| Formula | Symmetry | Theory | Electronic contribution to the dielectric constant |
|---|---|---|---|
| KNiF3 | Pm-3m | ML-HSE06 | 2.30 |
| La$_2$ZnSnO$_6$ | R-3, No. 148 | ML-HSE06 | 4.23 |